Estimates for ideal, clean interfaces

Pm-3m Cu3Au(111) on P63/mmc Mo2GaC(0001) by estimated r²SCAN+rVV10 => work of separation 4.06 J/m²
K₃OI(100) grown on Ba₃GeO(010) by estimated r²SCAN+rVV10 => work of separation 0.89 J/m²
LiI(111) grown on SrS(100) by estimated r²SCAN+rVV10 => work of separation 0.52 J/m²
HfN(100) grown on SrAs(10-10) by estimated r²SCAN+rVV10 (remark: this method failed a lab check: work of separation) => work of separation 1.42 J/m²
Ag₂F(01-11) grown on GaSb(100) by estimated r²SCAN+rVV10 (remark: this method failed a lab check: work of separation) => work of separation 1.19 J/m²
LaBi(100) grown on Pt₂Ge(10-11) by estimated r²SCAN+rVV10 => work of separation 2.12 J/m²
Ir(110) grown on Nb₄N₅(001) by estimated r²SCAN+rVV10 => work of separation 3.47 J/m²
Li₂CO₃(001)–V(110) interface by estimated r²SCAN+rVV10 (remark: this method failed a lab check: a work of adhesion's change between two substrates) => work of separation 1.18 J/m²
Pm-3m HfIr3(111) on Fm-3m Pt(111) by estimated r²SCAN+rVV10 => work of separation 5.4 J/m²
HgCdTe₂(100) [zincblende (110)] grown on YBO₃(100) by estimated r²SCAN+rVV10 => work of separation 0.85 J/m²
MoP(0001) grown on hexagonal BN(0001) by estimated r²SCAN+rVV10 (remark: this method failed a lab check: work of separation) => work of separation 0.95 J/m²
CaWO₄(112) grown on KLaO₂(0001) by estimated r²SCAN+rVV10 => work of separation 0.32 J/m²
P6422 TaSi2(10-10) on Fddd Sc2Te3(001) by estimated r²SCAN+rVV10 (remark: this method failed a lab check: work of separation) => work of separation 1.34 J/m²
I4/mmm VNi3(001) on Fm-3m Al(100) by estimated r²SCAN+rVV10 => work of separation 4.46 J/m²
corundum-structured In₂O₃(11−20)–Al(001) interface by estimated r²SCAN+rVV10 (remark: this method failed a lab check: a work of adhesion's change between two substrates) => work of separation 2.48 J/m²
P63/mcm Sc5Ge3(10-10) on Pnma CoB(210) by estimated r²SCAN+rVV10 => work of separation 3.51 J/m²
P63/mmc V2AlC(0001) on I4/mmm TiAl3(112) by estimated r²SCAN+rVV10 => work of separation 4.35 J/m²
Nb₃B₂(111) grown on WC(10-10) by estimated r²SCAN+rVV10 => work of separation 4.88 J/m²
PbTe(110) grown on YNiSb(100) by estimated r²SCAN+rVV10 => work of separation 1.18 J/m²
Mo₅Si₃(101) grown on monoclinic MoO₂(100) by estimated r²SCAN+rVV10 => work of separation 2.47 J/m²
SiTe₂(0001) grown on Rb₂Se₃(110) by estimated r²SCAN+rVV10 (remark: this method failed a lab check: work of separation) => work of separation 0.3 J/m²
P6/mmm VB2(10-11) on P63mc BeO(10-10) by estimated r²SCAN+rVV10 (remark: this method failed a lab check: work of separation) => work of separation 0.78 J/m²
MgB₂(0001) grown on TlCl(110) by estimated r²SCAN+rVV10 (remark: this method failed a lab check: work of separation) => work of separation 0.72 J/m²
FeAs₂(001) grown on MnO₂(100) by estimated r²SCAN+rVV10 => work of separation 1.37 J/m²
PtSi(100) grown on BiNbO₄(010) by estimated r²SCAN+rVV10 (remark: this method failed a lab check: work of separation) => work of separation 1.63 J/m²
PdCoO₂(0001) grown on Pd₃Sn(111) by estimated r²SCAN+rVV10 => work of separation 4.11 J/m²
Ce(111) on MgO(110) (rock salt structure) by estimated r²SCAN+rVV10 (remark: this method failed a lab check: a work of adhesion's change between two substrates) => work of separation 2.26 J/m²
LaCu₂(10-11) grown on cubic TaN(100) by estimated r²SCAN+rVV10 => work of separation 1.8 J/m²
ZrTe(10-10) grown on bcc W(110) by estimated r²SCAN+rVV10 => work of separation 1.83 J/m²
Fm-3m KF(100) on Cmce Ba2PdF6(100) by estimated r²SCAN+rVV10 => work of separation 0.35 J/m²
tetragonal MoO₂(001) grown on fcc Co(110) by estimated r²SCAN+rVV10 => work of separation 2.06 J/m²
ScB₂(10-11) grown on Co₂FeAl(110) by estimated r²SCAN+rVV10 => work of separation 3.77 J/m²